crystal	space group	theory	vibrational free energy (298 K) [meV/atom]
LaBiO3	Pnma	ML-DFT-r2SCAN	0
NaC	Fm-3m	ML-r²SCAN+rVV10	21